Estimated by a model fitted to DFT

HfZrO4 (space group Pc), K on Hf's site next to Y on Zr's site, an ordered alloy
functional: surrogate HSE06 hybrid DFT
remark: shallow levels aren't counted
transition level above valence band (+2/+1): 0.39 eV

wurtzite aluminum nitride (space group #186), Ge_Al–Cl_i pair
functional: ML-HSE06 hybrid DFT
remark: shallow levels aren't counted
transition level above valence band (+2/+1): 2.46 eV